According to ML-r2SCAN+rVV10 with HSE06 band edges, an Ag(110)/MgV2O6(10-1) Schottky contact (remark: this method failed a lab check) has an electron barrier of 0.49 eV.
At the ML-r2SCAN+rVV10 with HSE06 band edges level, a Zr(0001)/SrAs(10-10) Schottky contact (remark: this method failed a lab check) shows an electron barrier of -0.13 eV.
According to ML-r2SCAN+rVV10 with HSE06 band edges, Pnma TiSi(110) on Pnma LaRhO3(100), fit 2 (remark: this method failed a lab check) has an electron barrier of 0.74 eV.
According to ML-r2SCAN+rVV10 with HSE06 band edges, a Cu(111)/YVO4(100) Schottky contact (remark: this method failed a lab check) has an electron barrier of 0.42 eV.
At the ML-r2SCAN+rVV10 with HSE06 band edges level, a Na(110)/LuPO4(100) Schottky contact (remark: this method failed a lab check) shows an electron barrier of 2.32 eV.
At the ML-r2SCAN+rVV10 with HSE06 band edges level, a Cu6Sn5(001)/HgCdTe2(112) [zincblende (110)] Schottky contact (remark: this method failed a lab check) shows an electron barrier of -0.16 eV.
At the ML-r2SCAN+rVV10 with HSE06 band edges level, a NbRh3(111)/InSb(100) Schottky contact (remark: this method failed a lab check) shows an electron barrier of -0.01 eV.
According to ML-r2SCAN+rVV10 with HSE06 band edges, a ScB2(10-11)/PbI2(0001) [4H polytype] Schottky contact (remark: this method failed a lab check) has an electron barrier of -0.47 eV.